At the ML-r²SCAN with HSE06 band edges level, the V<sub>3</sub>Sb/Ga<sub>2</sub>AsSb(001) metal-semiconductor junction (remark: this method failed a lab check) shows an E<sub>c</sub> − E<sub>F</sub> at the interface of 0.21 eV. At the ML-r²SCAN with HSE06 band edges level, the AuPb<sub>2</sub>/Si(110) metal-semiconductor junction, with Sb segregated at the interface (remark: this method failed a lab check) shows an E<sub>c</sub> − E<sub>F</sub> at the interface of 0.53 eV. At the ML-r²SCAN with HSE06 band edges level, the ScNi/Si(110) metal-semiconductor junction (remark: this method failed a lab check) shows an E<sub>c</sub> − E<sub>F</sub> at the interface of 0.30 eV. At the ML-r²SCAN with HSE06 band edges level, the TaPd<sub>3</sub>/GaSb(001) metal-semiconductor junction (remark: this method failed a lab check) shows an E<sub>c</sub> − E<sub>F</sub> at the interface of 0.41 eV.